These calculated values have been blurred a little, so none is exact.

Property: work of separation (WoS); system: orthorhombic TiGe2(010)/face-centered cubic Au(111); approximate r²SCAN+rVV10 value: about 2.2 J/m^2.
Question: For the interface of MgS0.8125Se0.1875 with Ge on Ge(110), what is the valence band discontinuity ΔE_v (positive if higher in MgS0.8125Se0.1875) in approximate HSE06 with spin–orbit coupling? Answer: -2.90 eV.
The approximate r²SCAN+rVV10 with HSE06 band edges data give the valence band discontinuity ΔE_v (positive if higher in Ca2GeO4) for Pnma Ca2GeO4(101) on P63/mmc MoTe2(0001) as about -1.9 eV.
Result for the Mg(Al)–Mg(Al) center in α-aluminium oxide (R-3c), approximate PBE0 level, (0/-) charge transition level above the VBM: 1.7 eV.
The approximate r²SCAN+rVV10 with HSE06 band edges value of the conduction band discontinuity ΔE_c (positive if higher in Ag2SeO4) for an orthorhombic Ag2SeO4(011)/orthorhombic CaB2O4(001) heterostructure is about -4.97 eV.
Estimated migration barrier in all three dimensions for Na(i) migration in rocksalt magnesia (Fm-3m, charge state +1) (approximate r2SCAN): 0.37 eV.
For the F(O) defect in bromellite (beryllia) (remark: some electrons of F_O(-3) may be the host's own), we find the approximate r2SCAN (-/3-) charge transition level above the VBM to be 8.63 eV.
Within approximate r2SCAN, the (+/-) charge transition level above the VBM for the V(Zn)–H(i) center in cubic zinc(II) selenide (remark: the host may rearrange around v_Zn–H_i(+1)) comes to -0.65 eV.
For Pnma Zr3N4(100) on P21/m TiS3(101), the work of separation (WoS) at the approximate r²SCAN+rVV10 level of theory is 1.51 J/m^2.
This section concerns InP/In0.625Ga0.375As0.4375P0.5625 on InP(001), whose valence band discontinuity ΔE_v (positive if higher in InP) in approximate HSE06 with spin–orbit coupling is -0.2 eV.
